A fitted model's guesses for materials that may not exist (not simulated directly)

Calculations on a crystalline WN gate on amorphous SiO₂ with ML-r2SCAN (remark: a learned potential made the glass; this method failed a lab check) yield a gate electrode EWF of 4.36 eV. Calculations on crystalline WZrN2 on amorphous ZrO2 with ML-r2SCAN (remark: a learned potential made the glass; this method failed a lab check) yield a gate electrode EWF of 4.16 eV. Calculations on a Hf₃Tl gate on amorphous ZrO₂ with ML-r2SCAN (remark: a learned potential made the glass; this method failed a lab check) yield a gate electrode EWF of 3.71 eV. Calculations on a crystalline W₃In gate on amorphous ZrO₂, with 2 O/nm² at the interface with ML-r2SCAN (remark: a learned potential made the glass; this method failed a lab check) yield a gate electrode EWF of 4.11 eV. With ML-r2SCAN, we obtain for an Al₃Os gate on amorphous SiO₂ (remark: a learned potential made the glass; this method failed a lab check) a gate electrode EWF of 3.90 eV. With ML-r2SCAN, we obtain for a Sc₃Bi gate on amorphous HfSiO₄ (remark: a learned potential made the glass; this method failed a lab check) a gate electrode EWF of 3.66 eV. With ML-r2SCAN, we obtain for PdV on amorphous HfO2 (remark: a learned potential made the glass; this method failed a lab check) a gate electrode EWF of 4.13 eV. With ML-r2SCAN, we obtain for a BaGa gate on amorphous HfO₂, with 4.5 O/nm² at the interface (remark: a learned potential made the glass; this method failed a lab check) a gate electrode EWF of 3.42 eV. With ML-r2SCAN, we obtain for an AlMo gate on amorphous HfO₂, with 4.5 O/nm² at the interface (remark: a learned potential made the glass; this method failed a lab check) a gate electrode EWF of 3.88 eV. Calculations on a LuY gate on amorphous HfO₂ with ML-r2SCAN (remark: a learned potential made the glass; this method failed a lab check) yield a gate electrode EWF of 3.32 eV. Calculations on a Ba₃Hf gate on amorphous HfO₂, with 4.5 O/nm² at the interface with ML-r2SCAN (remark: a learned potential made the glass; this method failed a lab check) yield a gate electrode EWF of 3.25 eV. With ML-r2SCAN, we obtain for Ta3Ru on amorphous Al2O3 with 2 O/nm² between them (remark: a learned potential made the glass; this method failed a lab check) a gate electrode EWF of 4.03 eV.